## Li7AgMg48Sc8O64 in I4/mmm
ML-r²SCAN results
formation energy per atom: -2.99 eV per atom

## Hf in P63/mmc, dilute Sc solute
ML-r²SCAN results
heat of solution ΔH_sol from the pure element: 0.02 eV

## Ga2S3 in I41md
ML-HSE06 results
clamped-ion dielectric permittivity ε(∞): 4.55

## glassy (La₂O₃)₀.₄₇₁(SiO₂)₀.₄₁₂(TiO₂)₀.₁₁₈
ML-r²SCAN results
remark: a learned potential made the glass
formation energy per atom (ΔEf): -3.47 eV per atom

## glassy (TeO₂)₀.₄₃₉(ZrO₂)₀.₃₄₁(La₂O₃)₀.₁₃₄(Ta₂O₅)₀.₀₈₅
ML-r2SCAN with HSE06's shift results
remark: a learned potential made the glass; this method failed a lab check
predicted E_Tauc: 4.03 eV

## amorphous Al₂O₃/Zr₃Cu interface, with 4.5 O/nm² at the interface
ML-r²SCAN results
remark: a learned potential made the glass; this method failed a lab check
EWF: 3.71 eV

## CuZn(110)/MgF₂(110) (rutile type)
ML-r2SCAN+rVV10 with HSE06 band edges results
electron injection barrier: 2.89 eV

## VPt/BeTe(110) contact
ML-r2SCAN with HSE06 band edges results
remark: this method failed a lab check
electron injection barrier: 1.79 eV

## RuAl(110)/monolayer SnS junction
ML-r2SCAN+rVV10 with HSE06 band edges results
remark: this method failed a lab check
electron injection barrier: 0.92 eV

## magnesium orthovanadate in R3̄m, F(O)
ML-HSE06 results
remark: further charges may be stable
trap level Et − Ev (+/0): 2.66 eV

## InₓGa₁₋ₓAs (x = 0.3125)/AlₓGa₁₋ₓAs (x = 0.1875), pseudomorphic on GaAs(001)
ML-HSE06+SOC results
remark: this method failed a lab check
CBM of Al₀.₁₈₇₅Ga₀.₈₁₂₅As relative to In₀.₃₁₂₅Ga₀.₆₈₇₅As: 0.42 eV

## MgScBiO₄ in R3m
ML-r2SCAN+rVV10 results
K0: 120 GPa

## amorphous Ga62Ta38 oxynitride with 30% N
ML-r²SCAN results
remark: a learned potential made the glass
formation energy per atom (ΔEf): -2.00 eV per atom

## BaS₃(001) (P4̄2₁m) on an InSe(0001) (P6₃/mmc) substrate
ML-r2SCAN+rVV10 with HSE06 band edges results
VBM of BaS₃ relative to InSe: -0.89 eV

## amorphous Si70Al15B9La6 oxide
ML-r2SCAN with HSE06's shift results
remark: a learned potential made the glass; this method failed a lab check
predicted E_Tauc: 6.81 eV

## CsPrTeBr₂ in Cmcm
ML-HSE06 results
clamped-ion dielectric permittivity ε(∞): 4.12

## a-SiO₂/(Be,In)Ox/a-HfO₂ (Be:In = 75:25 in the interlayer)
ML-r²SCAN results
remark: a learned potential made the glass; this method failed a lab check; the HfO2 is largely crystalline
threshold voltage shift: 0.057 V

## melt-quenched amorphous W₈₁Zr₁₉ (at.%)
ML-r²SCAN results
remark: a learned potential made the glass
formation energy per atom (E_form): 0.37 eV per atom

## Cd₃BeS₄ (110) surface in P4̄3m
ML-r²SCAN results
VBM depth below vacuum: 6.39 eV

## amorphous Si49Ni29B22 oxide
ML-r2SCAN+rVV10 results
remark: a learned potential made the glass
ρ: 2.67 g/cc

## glassy (SiO₂)₀.₅₈₄(La₂O₃)₀.₁₂₄(Y₂O₃)₀.₁₁₈(ZrO₂)₀.₁₇₄
ML-r2SCAN with HSE06's shift results
remark: a learned potential made the glass; this method failed a lab check
predicted E_Tauc: 5.89 eV

## Zn₄₇Cr₁₅Zr₂N₆₄ in Cm
ML-r²SCAN results
formation energy per atom: -0.31 eV per atom

## Ru(0001) on BaO(110) (rock salt structure)
ML-r2SCAN+rVV10 with HSE06 band edges results
electron injection barrier: 0.76 eV

## Ga₂TaO₅ in I4/m, gallium vacancy diffusion, ion charge: 2, path: the easiest
ML-r2SCAN on a learned potential's paths results
activation barrier for hopping: 1.17 eV